- AgAlO2 (R-3m), neutral Al vacancy, Al-rich: ML-DFT (r2SCAN) defect formation enthalpy ΔH_f 11.8 eV
- CdZnSe2 (#115), neutral selenium vacancy (VSe), under selenium-rich conditions: ML-r2SCAN+rVV10 defect formation enthalpy ΔH_f 3.0 eV
- ZrO2 (Pca21), neutral O vacancy, O-rich: ML-DFT (r2SCAN) defect formation enthalpy ΔH_f 6.4 eV
- Zr3Zn2Pd8Au (#8), neutral zinc vacancy (VZn), under zinc-rich conditions: ML-DFT (r2SCAN) defect formation enthalpy ΔH_f 1.8 eV
- Mg2Cd2SeS3 (R3m), neutral Cd vacancy, Cd-rich: ML-DFT (r2SCAN) defect formation enthalpy ΔH_f 3.7 eV
- Ca2In (#194), neutral indium vacancy (VIn), under indium-rich conditions: ML-DFT (r2SCAN) defect formation enthalpy ΔH_f 1.6 eV
- AlCr7N8 (Fm-3m), neutral N vacancy, N-rich: ML-DFT (r2SCAN) defect formation enthalpy ΔH_f 2.0 eV
- Ba2BiMgO6 (Fm-3m), neutral Bi vacancy, Bi-rich: ML-DFT (r2SCAN) defect formation enthalpy ΔH_f 6.5 eV
- Y9Sn4Se10 (#12), neutral selenium vacancy (VSe), under selenium-rich conditions: ML-DFT (r2SCAN) defect formation enthalpy ΔH_f 4.2 eV
- Y2CoOs3Ge4 (#134), neutral cobalt vacancy (VCo), under cobalt-rich conditions: ML-DFT (r2SCAN) defect formation enthalpy ΔH_f 0.8 eV
- Bi4BeTe7 (P-3m1), neutral Te vacancy, Te-rich: ML-r2SCAN+rVV10 defect formation enthalpy ΔH_f 1.6 eV
- Sc3Sb2 (#129), neutral scandium vacancy (VSc), under scandium-rich conditions: ML-DFT (r2SCAN) defect formation enthalpy ΔH_f 1.1 eV